## P6222 NbSi2(10-10) on Pnma LaInO3(100)
ML-r2SCAN+rVV10 results
remark: this method failed a lab check
W_sep: 2.4 J m-2

## InₓGa₁₋ₓP (x = 0.8125)/InAs heterostructure (substrate: CdSe(001))
ML-HSE06 + spin-orbit coupling results
remark: this method failed a lab check
CBO (InAs − In₀.₈₁₂₅Ga₀.₁₈₇₅P): -0.5 eV

## GaS₃Sc₄ (space group #12)
ML-r2SCAN results
intrinsic resistivity at 300 K: 31 μΩ-cm

## HK₅O₅Si(100) (space group #12), from the bulk band edges
ML-r2SCAN results
VBM depth below vacuum: 2.8 eV

## PbHfₓGe₁₋ₓO₃ (x = 0.5)/CaHfO₃ heterostructure (substrate: K₀.₅Ag₀.₅NbO₃(001))
an ML model of a dielectric-dependent hybrid + spin-orbit coupling results
remark: this method failed a lab check
VBO (PbHf₀.₅Ge₀.₅O₃ − CaHfO₃): 1.0 eV

## LiVO(SbO4) (space group Pnma)
ML-HSE06 results
ion-clamped dielectric constant: 3.7

## CaGaMgSc (space group #216)
ML-r2SCAN results
G: 31 GPa

## Ca₂Tb₂O₅ in contact with InAlAs₂
ML-r2SCAN with hybrid band edges results
remark: a learned potential made the glass; this method failed a lab check; 4f levels left out
conduction band discontinuity (Ca₂Tb₂O₅ minus InAlAs₂): 1.5 eV

## Y2USiI3Cl3 (space group R-3m)
ML-HSE06+D3 results
formation energy: -1.7 eV per atom

## amorphous 34.2Al₂O₃-37.6MgO-28.2SiO₂ (mol%)
ML-r2SCAN with HSE06's shift results
remark: a learned potential made the glass; this method failed a lab check
estimated optical band gap (Tauc): 5.5 eV

## GaAs₁₋ₓSbₓ (x = 0.875)/InₓAl₁₋ₓAs (x = 0.8125) heterostructure (substrate: InAs₀.₆₈₇₅P₀.₃₁₂₅(001))
ML-HSE06 + spin-orbit coupling results
remark: this method failed a lab check
CBO (In₀.₈₁₂₅Al₀.₁₈₇₅As − GaAs₀.₁₂₅Sb₀.₈₇₅): -0.6 eV

## Ca₃In₄Pd₄ (space group #217), neutral Va(Ca) defect, Ca-rich
ML-r2SCAN results
E_form: 2.4 eV

## F₆VZn (space group #2)
ML-HSE06 results
ion-clamped dielectric constant: 2.5

## Cu₆NbTe₈V (space group #111), N(Te) defect, in the growth regime where the defect forms most readily
ML-r2SCAN+rVV10 with HSE06 band edges results
remark: further charges may be stable
defect formation energy at mid-gap: 2.2 eV

## Rb₂Se (space group #225), N(Se) defect
ML-HSE06 results
remark: further charges may be stable
(0/-) thermodynamic transition level above the valence band edge: 2.7 eV

## CuLa₈Ni₂Sb₁₅Y₄ (space group #25)
ML-r2SCAN+rVV10 results
compression modulus: 68 GPa

## Mn3CuC (space group Pm-3m), Mn and Cu on each other's sites, charge: 0
ML-r2SCAN results
site-exchange energy for two neighboring atoms: 1.2 eV

## amorphous 47.2Y₂O₃-15.4Al₂O₃-27.6BaO-9.8CaO (mol%)
ML-r2SCAN+rVV10 results
remark: a learned potential made the glass
density ρ: 4.7 g/cm^3

## Mn₅O₈(100) (space group #216)
ML-RPBE results
ΔE_H (RPBE): -0.7 eV

## Mg₈PSi₅ (space group #82)
ML-r2SCAN results
G: 28 GPa

## BaTi0.5Ge0.5O3/BiAl0.25Sc0.75O3, pseudomorphic on SrSnO3(001)
an ML model of a dielectric-dependent hybrid + spin-orbit coupling results
remark: this method failed a lab check
VBO (BaTi₀.₅Ge₀.₅O₃ − BiAl₀.₂₅Sc₀.₇₅O₃): -0.8 eV

## crystalline Zr₃Pt/HfO₂ interface, with 4.5 interfacial O atoms per nm²
ML-r2SCAN results
remark: a learned potential made the glass; this method failed a lab check
effective work function: 3.6 eV

## Ga₂HfO₈Zn₃ (space group #157), neutral Va(Hf) defect, Hf-rich
ML-r2SCAN results
E_form: 15.4 eV

## Al3V2Cu7Ni2Sn3 (space group C2/m)
ML-r2SCAN results
compression modulus: 128 GPa

## AsBiH₄N₂O₄ (space group #64)
ML-HSE06 results
estimated Eg: 4.3 eV

## BaFeO₆Se (space group #149)
ML-r2SCAN+U results
effective mass of a hole (m*h): 4 mₑ

## a-Ga₉Te₆₆S₂₅
ML-r2SCAN+rVV10 results
remark: a learned potential made the glass
Young's modulus E: 21 GPa

## Cr3Al4 (space group C2/m)
ML-r2SCAN results
estimated Eg: 0.0 eV

## Ca₅O₉Sr₂ (space group #2)
ML-r2SCAN results
remark: without LO-TO splitting
highest Γ-point phonon frequency: 806 cm-1

## Li2PbGeS3 (space group R3m)
ML-r2SCAN+rVV10 results
compression modulus: 44 GPa

## Ta₂Co/GaAs(100)
ML-r2SCAN results
γ_int: 0.9 J m-2

## Ba₄FrO₁₁RbTc₂ (space group #147)
ML-r2SCAN results
formation energy: -2.3 eV per atom